Estimates for ideal, clean interfaces

the TaN(11-20) [P-62m]/LaOBr(001) interface was studied in ML-predicted r2SCAN+rVV10 (remark: this method failed a lab check: work of separation), where its ideal work of separation (W_sep) equals 0.28 J/m2. the Ag2ZnSnS4(110)/SiSe2(110) interface was studied in ML-predicted r2SCAN+rVV10, where its ideal work of separation (W_sep) equals 0.26 J/m2. Within ML-predicted r2SCAN+rVV10, Fm-3m Ir2P(100) on Pbam Ru5Si3(010) is found to have an ideal work of separation (W_sep) of 4.96 J/m2. the Cr5B3(112)/MgB2(0001) interface was studied in ML-predicted r2SCAN+rVV10, where its ideal work of separation (W_sep) equals 5.93 J/m2. Within ML-predicted r2SCAN+rVV10, the PdHg(101)/Ta2B(211) interface is found to have an ideal work of separation (W_sep) of 3.08 J/m2. Within ML-predicted r2SCAN+rVV10, the Nb(110)/Tb(10-11) interface is found to have an ideal work of separation (W_sep) of 2.89 J/m2. the PrHg(110)/TaRu(110) interface was studied in ML-predicted r2SCAN+rVV10, where its ideal work of separation (W_sep) equals 2.82 J/m2. Within ML-predicted r2SCAN+rVV10, Fm-3m ZrB12(100) on Pm-3m Cu3Au(100) is found to have an ideal work of separation (W_sep) of 3.78 J/m2. the LaRu2(111)/RuB2(100) interface was studied in ML-predicted r2SCAN+rVV10, where its ideal work of separation (W_sep) equals 3.43 J/m2. the GaAs(111)A/MgAl2Se4(0001) interface was studied in ML-predicted r2SCAN+rVV10, where its ideal work of separation (W_sep) equals 0.33 J/m2. the Tm(10-10)/LaMg(110) interface was studied in ML-predicted r2SCAN+rVV10, where its ideal work of separation (W_sep) equals 1.83 J/m2. the Ca(001)/B-ended Mo2B(001) interface was studied in ML-predicted r2SCAN+rVV10 (remark: this method has passed no lab check, and failed one on pairs that react), where its separation work equals 2.48 J/m2. the Ti3AlN(111)/hexagonal NbN(10-11) interface was studied in ML-predicted r2SCAN+rVV10, where its ideal work of separation (W_sep) equals 3.89 J/m2. the HfC(100)/LaRh(010) interface was studied in ML-predicted r2SCAN+rVV10, where its ideal work of separation (W_sep) equals 1.65 J/m2. the PtGe2(110)/WS2(0001) interface was studied in ML-predicted r2SCAN+rVV10 (remark: this method failed a lab check: work of separation), where its ideal work of separation (W_sep) equals 0.29 J/m2. Within ML-predicted r2SCAN+rVV10, the Pb(111)/NbFeSb(110) interface (remark: this method failed a lab check: work of separation) is found to have an ideal work of separation (W_sep) of 1.63 J/m2. the NbAs(103)/YB12(110) interface was studied in ML-predicted r2SCAN+rVV10, where its ideal work of separation (W_sep) equals 2.28 J/m2. Within ML-predicted r2SCAN+rVV10, the TiRu(100)/Na(100) interface is found to have an ideal work of separation (W_sep) of 1.42 J/m2. Within ML-predicted r2SCAN+rVV10, the SrCN2(11-20)/Si(100) interface is found to have an ideal work of separation (W_sep) of 1.15 J/m2. Within ML-predicted r2SCAN+rVV10, the SrAgP(0001)/CuBr(111)A interface is found to have an ideal work of separation (W_sep) of 1.5 J/m2. Within ML-predicted r2SCAN+rVV10, the BaAg2(011)/AgInS2(101) interface (remark: this method failed a lab check: work of separation) is found to have an ideal work of separation (W_sep) of 1.36 J/m2. the Ti3AlC(100)/KCuO2(010) interface was studied in ML-predicted r2SCAN+rVV10 (remark: this method failed a lab check: work of separation), where its ideal work of separation (W_sep) equals 0.55 J/m2. Within ML-predicted r2SCAN+rVV10, the monoclinic MoO2(010)/V2AlC(0001) interface is found to have an ideal work of separation (W_sep) of 4.38 J/m2. Within ML-predicted r2SCAN+rVV10, the Au(001)/C54-structured TiSi2(010) interface (remark: this method has passed no lab check, and failed one on pairs that react) is found to have a separation work of 2.67 J/m2. Within ML-predicted r2SCAN+rVV10, P-3m1 TiTe2(0001) on R-3c GaF3(0001) (remark: this method failed a lab check: work of separation) is found to have an ideal work of separation (W_sep) of 0.19 J/m2. Within ML-predicted r2SCAN+rVV10, the SrHg(110)/KNO3(11-20) interface (remark: this method failed a lab check: work of separation) is found to have an ideal work of separation (W_sep) of 0.72 J/m2. Within ML-predicted r2SCAN+rVV10, the Tl(10-10)/Ba3SnO(100) interface is found to have an ideal work of separation (W_sep) of 1.12 J/m2. Within ML-predicted r2SCAN+rVV10, the YB12(110)/ZnGeP2(110) interface (remark: this method failed a lab check: work of separation) is found to have an ideal work of separation (W_sep) of 2.43 J/m2. Pm-3m Cu3Au(100) on P21/m HfSe3(101) was studied in ML-predicted r2SCAN+rVV10 (remark: this method failed a lab check: work of separation), where its ideal work of separation (W_sep) equals 1.86 J/m2. Within ML-predicted r2SCAN+rVV10, the W(110)/B-ended TaB2(0001) interface (remark: this method has passed no lab check, and failed one on pairs that react) is found to have a separation work of 4.97 J/m2. Within ML-predicted r2SCAN+rVV10, the ZrRu(110)/Hf3Al3C5(0001) interface is found to have an ideal work of separation (W_sep) of 3.44 J/m2. the YMg(100)/Ir3Si4(100) interface was studied in ML-predicted r2SCAN+rVV10, where its ideal work of separation (W_sep) equals 3.87 J/m2.